# Estimates from a network trained on simulations for real and hypothetical materials

When hexagonal Pb$_{2}$Be$_{4}$O$_{7}$ (space group P6$_{3}$mc) is calculated with ML-r²SCAN (remark: without LO-TO splitting), the ω$_{max}$(Γ) is 939 cm^-1.
We ran ML-r²SCAN on monoclinic ScSnBiRh$_{2}$O$_{8}$ (space group C2/c) and found that its m$_{h}$ is 2.4 m0.
We ran ML-r2SCAN with HSE06 band edges on antisite Ge on the Ga sublattice ($\mathrm{Ge_{Ga}}$) in tetragonal ordered Ge$_{0.5}$Sn$_{0.5}$GaP$_{2}$ (space group I$\bar{4}$2m) (growth conditions giving the lowest defect formation energy) (remark: further charges may be stable) and found that its defect formation energy with E$_{F}$ halfway between the VBM and CBM is 0.5 eV.
When YTe on Ge(110) is calculated with ML-r²SCAN, the interface energy per unit area is 0.1 J m-2.
When Fd-3m MgCu2(110) on P-3m1 La2O2S(0001) is calculated with ML-r2SCAN+rVV10 with HSE06 band edges (remark: this method failed a lab check), the Schottky barrier Φ$_{n}$ is 1.1 eV.
We ran an ML model of a dielectric-dependent hybrid + spin-orbit coupling on LaGa0.75Sc0.25O3/LaScO3 on LaInO3(001) (remark: this method failed a lab check) and found that its conduction band lineup (second layer measured from the first layer) is 0.0 eV.
We ran ML-r²SCAN on rhombohedral Na$_{3}$Sc$_{3}$PuSe$_{8}$ (space group R$\bar{3}$m) and found that its m$_{h}$ is 1.1 m0.
When the (001) surface of Zn2Cd2TeSe3 (space group C2) (from the bulk band edges) is calculated with ML-HSE06, the ionization potential (IP) is 6.0 eV.
We ran ML-r²SCAN on a-Al$_{22.1}$Si$_{9.9}$La$_{7.5}$O$_{53.3}$N$_{7.3}$ (remark: a learned potential made the glass) and found that its energy of formation per atom is -3.0 eV atom⁻¹.
When the Al$_{2}$SiO$_{5}$(001) (andalusite structure)/CuAu(101) interface is calculated with ML-r2SCAN+rVV10 (remark: this method failed a lab check), the ideal work of separation (W$_{sep}$) is 0.8 J m-2.
When TaV2O6N (space group Pa-3) is calculated with ML-r²SCAN, the m$_{h}$ is 3.1 m0.
When amorphous Ge15Ga15Se54S16 is calculated with ML-r2SCAN+D3 (remark: a learned potential made the glass), the energy of formation per atom is -0.3 eV atom⁻¹.